Estimated by a model fitted to DFT

{"compound": "monoclinic HfO2", "system": "In_Hf bound to a nearest-neighbour Hf vacancy [-5]", "method": "ML-predicted r2SCAN", "activation energy for migration [eV]": 2.44}
{"compound": "monoclinic ZrO2", "system": "B_Zr substitutional defect immediately neighbouring one C atom in place of a host Zr atom", "method": "ML-predicted HSE06", "remark": "shallow levels aren't counted", "-3/-5 transition level relative to the CBM (downward) [eV]": 0.21}
{"compound": "β-Ga2O3", "system": "one La atom in place of a host Ga atom next to substitutional Ni on the Ga site", "method": "surrogate HSE06", "remark": "shallow levels aren't counted", "transition level above valence band (+2/+1) [eV]": 0.49}
{"compound": "3C-SiC", "space_group": "F-43m", "system": "Ti at a site normally held by Si paired with C at an interstitial site at nearest-neighbour distance", "method": "ML-estimated HSE06", "remark": "shallow levels aren't counted", "ε(+1/0) referenced to the valence band edge [eV]": 1.23}
{"compound": "α-Al2O3", "space_group": "R-3c", "system": "complex of a copper atom at an interstitial site and a Cu_i interstitial", "method": "ML-predicted HSE06", "remark": "shallow levels aren't counted", "energy of the +5/+4 transition above the valence band top [eV]": 0.22}